These calculated values have been blurred a little, so none is exact.

Turning to Ca-site La complexed with F-site O in fluorite calcium difluoride (remark: the host may rearrange around La_Ca–O_F(+2)), the approximate HSE06 hybrid DFT charge-state transition level (2+/+) under the CBM amounts to 8.0 eV.
Approximate r2SCAN+rVV10 with HSE06 band edges valence band offset E_v(MoO3) − E_v(GeS) for a GeS/MoO3 heterobilayer (remark: unreliable, as it has next to no gap; this method failed a lab check: barrier for holes): about -2.7 eV.
Method: approximate r2SCAN (VASP, on a learned potential's structure, cutoff ev: 450, mesh ang: 32, semicore: True); property: segregation energy per defect; structure: a (10-14) GB in Ru (configuration 2) with interstitial C at site 1; value: about -1.91 eV.
For a system consisting of Zr-site Y complexed with a F interstitial defect in baddeleyite (zirconium(IV) oxide) (remark: Y_Zr–F_i can rearrange into a lower defect; F_i can rearrange into a lower defect), the approximate HSE06 hybrid DFT binding energy E_b for Fermi level at the conduction band minimum (> 0 is attractive) is 0.57 eV.
If you need the binding energy E_b for (Cl(O)–F(O))•• formed from Cl(O)• + F(O)• (> 0 is attractive) for Cl on O's site next to F on O's site in monoclinic ZrO2 (P21/c), approximate PBE0 gives about -0.23 eV.
In this work, the upper bound for the barrier height of long-range 3-D migration for In(i) migration in β-gallium sesquioxide (q = +3) (remark: In r2SCAN a form with the displaced host atom further from the guest, or the host further rearranged, lies up to 0.2 eV below the lowest compact form) at the approximate r2SCAN meta-GGA level is about 1.53 eV.
According to approximate HSE06 hybrid DFT, the partition energy in In0.5Ga0.5As relative to InP for a substitutional Se impurity (As or P site) at the In0.5Ga0.5As/InP(001) interface (1.43 x 10^14 cm^-2) equals about 0.0 eV.
The approximate HSE06 hybrid DFT prediction for the maximum E_saddle among steps that move the dopant of vacancy-assisted diffusion of substitutional Y on Ti sites in anatase titanium(IV) oxide (q = -5) (remark: The guest and the vacancy have formal charges of one sign, so they may repel, and be kept together only by the definition) is about 1.83 eV.
Our approximate r2SCAN meta-GGA estimate of the migration barrier within the (0 0 1) plane for B(i) migration in tetragonal tin(II) oxide (q = +1) (remark: r2SCAN's barrier changed by +0.57 eV from the smaller supercell to the larger, so it may not be converged in the cell's size) is about 1.34 eV.
For Bi on BAs(001) (remark: this method failed a lab check: a barrier's change between two contacts on one III–V crystal; this method failed a lab check: a barrier's change between two nitrides or other such compounds on Si or Ge), approximate r2SCAN with HSE06 band edges gives the p-type Schottky barrier as 0.6 eV.
